These calculated values have been blurred a little, so none is exact.

Q: What is the approximate HSE06 transition level above valence band (+1/-1) for the H_i–O_i center in bixbyite indium(III) oxide (Ia-3)? A: 1.8 eV.
Checked the approximate HSE06 transition level above valence band (0/-1) for the P_Se–V_Se center in 2H-tungsten diselenide and got 0.27 eV.
Checked the approximate r2SCAN (VASP, relaxed) segregation energy from the bulk for a-Ni0.50Si0.50/Si (contact sample 1, dopant: B_Si, plane 2, site 2, NN: 4 Si) and got -0.42 eV.
We consider Zn in place of Ge or Si at the interface of Si0.5Ge0.5 on Si(111) (0.65×10¹⁴ per cm²) (remark: the alloy is an ordered stand-in), for which the approximate r2SCAN segregation energy (from the interior of Si0.5Ge0.5) is 0.1 eV.
The transition level below conduction band (+1/0) obtained with approximate HSE06 for N on C's site next to P on C's site in 4H-SiC (P63mc) is 0.73 eV.
As for the GaAs/Ge(001) interface containing Br interstitials (1.55×10¹⁴ per cm²) (remark: another sort of site lies lower), the energy relative to the main interface site (as an interstitial, in the interface) with approximate HSE06 comes out at 0.1 eV.
Going by approximate HSE06, the binding energy (positive if they attract) (between neutral defects) for the F_O–Ge_Zr center in monoclinic zirconium dioxide should be 2.08 eV.
If approximate HSE06 is used for the Ba_Hf–Ta_Hf center in monoclinic hafnia (remark: the host may rearrange around Ba_Hf(0)), the resulting binding energy (positive if they attract) (between neutral defects) is about 2.78 eV.
Property: segregation energy at the deepest site; system: germanium in tantalum at 650 K; approximate r2SCAN value: about -1.2 eV.
With the approximate HSE06 functional, the transition level above valence band (-2/-4) for the Ge_Si–V_Si center in β-silicon nitride (remark: Ge_Si–v_Si(-4) may not be converged; Ge_Si–v_Si can rearrange into a lower defect) works out to 3.52 eV.
For the segregation energy per defect of the S-decorated (11-24) grain boundary of Ru (interstitial site no. 1), approximate r2SCAN yields about -3.0 eV.
The approximate r2SCAN (Ansatz, on VASP's structure, spin orbit: False) segregation energy from the bulk for Sn for Si in plane 1 (site 2, with 1 Ti, 2 Ge and 2 Si as neighbours) at a contact of amorphous Ti0.50(Si,Ge)0.50 on Si0.5Ge0.5, sample 9 is about -0.34 eV.
With the approximate HSE06 + spin-orbit coupling functional, the hole barrier from the first layer into the second for the Al0.75Ga0.25As/Al0.9375Ga0.0625As0.875P0.125 heterojunction, coherently strained to (001)-oriented GaAs works out to about 0.13 eV.
Approximate r2SCAN+rVV10 with HSE06 band edges predicts the valence offset (film less substrate) for a Fm-3m Cs2SnCl6(111)/R-3m Sb2Te3(0001) stack to be about -3.54 eV.
For the Sn_Si–N_i center in silicon-I, approximate HSE06 gives the binding energy (positive if they attract) (between neutral defects) as 0.1 eV.
Within the approximate HSE06 approximation, the binding energy (positive if they attract) (between neutral defects) for the Cl_O–Cl_O center in β-gallium(III) oxide takes the value -0.88 eV.
